monoclinic K₃TaF₈ in #15; ML-r²SCAN (remark: without LO-TO splitting); top optical phonon: 623 cm⁻¹
rhombohedral Cs₄As₁₂PH₄N₃ in #166; ML-r²SCAN+rVV10; hole mass: 1.83 m_e
HfO₂(111) [Fm3̄m] with a MoSe₂(0001) [P6₃/mmc] overlayer; ML-r²SCAN+rVV10 with HSE06 band edges; valence offset (film less substrate): 2.44 eV
P-3m1 Sb2Te(0001) on P4/nmm ThOTe(001); ML-r²SCAN+rVV10 (remark: this method failed a lab check); work of separation: 0.30 J/m²